Estimated by a model fitted to DFT

1. Al(111) on CeO2(111) (fluorite structure): surrogate r²SCAN+rVV10 (remark: this method failed a lab check: a work of adhesion's change between two substrates) work of separation 1.8 J/m²
2. P63/mmc Ta2GaC(0001) on Fm-3m Be2C(111): surrogate r²SCAN+rVV10 (remark: this method failed a lab check: work of separation) work of separation 4.67 J/m²
3. cubic Au (100) covered by hexagonal NbN (10-11): surrogate r²SCAN+rVV10 work of separation 3.38 J/m²
4. rhombohedral KHoS2 (10-14) covered by tetragonal CuInTe2 (110): surrogate r²SCAN+rVV10 work of separation 0.46 J/m²
5. cubic LaCd (111) covered by orthorhombic Co2Si (001): surrogate r²SCAN+rVV10 work of separation 2.91 J/m²
6. rhombohedral NaTmS2 (10-14) covered by tetragonal TaRu (101): surrogate r²SCAN+rVV10 (remark: this method failed a lab check: work of separation) work of separation 1.8 J/m²
7. tetragonal Pt2Si (100) covered by orthorhombic SrNbO3 (010): surrogate r²SCAN+rVV10 work of separation 2.4 J/m²
8. P21/m HfTe3(001) on P63/mmc Co(0001): surrogate r²SCAN+rVV10 work of separation 1.35 J/m²
9. cubic CaO (100) covered by cubic RuS2 (100): surrogate r²SCAN+rVV10 work of separation 0.53 J/m²
10. hexagonal MoC (10-10) covered by tetragonal VNi3 (112): surrogate r²SCAN+rVV10 work of separation 5.46 J/m²
11. Pm-3m TaIr3(100) on Fm-3m LiF(100): surrogate r²SCAN+rVV10 (remark: this method failed a lab check: work of separation) work of separation 1.01 J/m²
12. Ca (111)/Li3PO4 (010) (lithiophosphate type) interface: surrogate r²SCAN+rVV10 (remark: this method failed a lab check: a work of adhesion's change between two substrates) work of separation 0.59 J/m²